Machine-learning estimates for materials that may not exist.

Calculations on scandium trialuminide (111) deposited on lanthanum aluminate (11$\bar{2}$0) with ML-r2SCAN+rVV10 with HSE06 band edges yield a Schottky barrier to the conduction band of 1.13 eV.
Calculations on the point defect Pb$_{\mathrm{Bi}}$ in intermetallic Hf$_{3}$Ni$_{4}$Bi$_{4}$ (I$\bar{4}$2m, #121) with ML-r2SCAN with HSE06 band edges (remark: further charges may be stable) yield a (0/-) level relative to the valence band maximum of 0.02 eV.